Estimates from a network trained on simulations for possibly hypothetical materials:

At the ML-DFT (r2SCAN) level, LaNi₅As₂ in Immm shows a hyperbolic bandwidth of 0.000 eV.

According to ML-DFT (r2SCAN), SrPtAs₂ in P2/m has a hyperbolic bandwidth of 0.000 eV.

At the ML-DFT (r2SCAN) level, GaSn in Pnma shows a hyperbolic bandwidth of 0.000 eV.

According to ML-DFT (r2SCAN), Nb₇B₆C₃ in Cmmm has a hyperbolic bandwidth of 0.000 eV.

According to ML-DFT (r2SCAN), V₃Mo in Cmcm has a hyperbolic bandwidth of 0.000 eV.

At the ML-DFT (r2SCAN) level, Ba₂Pd₄ZnSn₃ in P4̄m2 shows a hyperbolic bandwidth of 0.000 eV.

At the ML-DFT (r2SCAN) level, Sr7Pd2Ti2 in I4/m shows a hyperbolic bandwidth of 0.000 eV.

According to ML-DFT (r2SCAN), La₃Cu₂Al₄ in C2/m has a hyperbolic bandwidth of 0.000 eV.

According to ML-DFT (r2SCAN), MgZrAu6 in C2/m has a hyperbolic bandwidth of 0.000 eV.

At the ML-r2SCAN+rVV10 level, Bi4Te3 in R-3m shows a hyperbolic bandwidth of 0.000 eV.

According to ML-DFT (r2SCAN), TaNb₆Au in Pc has a hyperbolic bandwidth of 0.000 eV.

According to ML-DFT (r2SCAN), Zn8In7GaCu8Ni8 in Pm has a hyperbolic bandwidth of 0.000 eV.

According to ML-DFT (r2SCAN), Mg₉Ga₂Al in P4/mmm has a hyperbolic bandwidth of 0.000 eV.

At the ML-DFT (r2SCAN) level, SrScIn in P6₃/mmc shows a hyperbolic bandwidth of 0.000 eV.

According to ML-DFT (r2SCAN), Zr₂₁ZnBi₄ in R3̄m has a hyperbolic bandwidth of 0.000 eV.

At the ML-DFT (r2SCAN) level, Ba₂In₇Sc in P4̄m2 shows a hyperbolic bandwidth of 0.000 eV.

According to ML-DFT (r2SCAN), CaSr8 in I4/mmm has a hyperbolic bandwidth of 0.000 eV.

According to ML-DFT (r2SCAN), Ca₆Pt₂Mg in Immm has a hyperbolic bandwidth of 0.000 eV.

According to ML-DFT (r2SCAN), Sr₂IrSi₃ in Fmmm has a hyperbolic bandwidth of 0.103 eV.

According to ML-DFT (r2SCAN), ThSi₂ in P6/mmm has a hyperbolic bandwidth of 0.000 eV.

According to ML-DFT (r2SCAN), Ba4Ir3C5 in R3 has a hyperbolic bandwidth of 0.166 eV.

According to ML-DFT (r2SCAN), YV₂B₆ in P6/mmm has a hyperbolic bandwidth of 0.000 eV.

At the ML-DFT (r2SCAN) level, U₂MgGe₂ in P4/mbm shows a hyperbolic bandwidth of 0.000 eV.

At the ML-DFT (r2SCAN) level, Si5BN4 in I4/m shows a hyperbolic bandwidth of 0.798 eV.